| formula | symmetry | system | method | remark | result |
|---|---|---|---|---|---|
| amorphous Al0.52Sn0.27In0.13Mg0.08O1.595 | - | - | ML-r2SCAN+rVV10 | a learned potential made the glass | density (d) 4.85 g/cm³ |
| (100)-oriented monoclinic Y2OsPtSb2 surface | P2_1/m | - | ML-DFT (r2SCAN) | - | E_vac − EF 3.25 eV |
| amorphous As37Ge6Se57 | - | - | ML-r2SCAN with HSE06's shift | a learned potential made the glass; this method failed a lab check | predicted Tauc gap energy ET 1.59 eV |
| InAl2BN4 | P1 | - | ML-G0W0 with spin-orbit coupling | - | predicted VBM–CBM gap 4.23 eV |
| (21-31)-oriented rhombohedral MgFe21In6N7 surface | R-3 | - | an ML model of the study of adsorption in HSE06+D4 (starting from r2SCAN's structures) | - | HSE06+D4 adsorption energy of hydrogen -0.86 eV |
| γ-Sr2GeSe4(100) on a tetragonal Ba3SiO5(112) substrate | - | - | ML-r2SCAN+rVV10 | this method failed a lab check | work of separation (WoS) 0.86 J m⁻² |
| monoclinic Cs6Ba3Mn3SiO15 | Pm | - | ML-r2SCAN+U | - | effective mass (holes) 17.1 mₑ |
| film of NbIr on α-Ga2O3(11-20) | - | - | ML-r2SCAN with HSE06 band edges | this method failed a lab check | φBn 0.67 eV |
| triclinic Mg4Zn4Se7S | P-1 | - | ML-r2SCAN+rVV10 | - | average LTC at 300 K excluding isotope scattering, from r2SCAN Boltzmann transport calculations 8.9 W/m-K |
| (100)-oriented orthorhombic PtAuSe4 surface | Pmmn | - | ML-r2SCAN+rVV10 | - | E_surf 0.29 J m⁻² |
| SrHfO3/BaHf0.75Sn0.25O3 on LaAlO3(001) | - | - | an ML model of a dielectric-dependent hybrid + SOC | this method failed a lab check | conduction band offset (second layer relative to the first layer) -0.14 eV |
| rhombohedral LaCuO2(01-12) on top of TiO2(101) (P4_2/mnm) | - | - | ML-r2SCAN+rVV10 with HSE06 band edges | - | valence band offset (film relative to the substrate) 0.80 eV |
| trigonal La9Mg2Zn6In | P-3m1 | - | ML-DFT (r2SCAN) | - | modulus of rigidity (G) 22.7 GPa |
| BiF3-type praseodymium trihydride | - | - | ML-DFT-PBEsol | - | bulk elastic modulus 88 GPa |
| Ba(110)/YPO4(100) | - | - | ML-r2SCAN+rVV10 | this method failed a lab check | interfacial cleavage energy 0.81 J m⁻² |
| Be2SnSiP4 | I-4 | neutral Sn vacancy, Sn-rich | ML-r2SCAN+rVV10 | - | energy of formation 3.19 eV |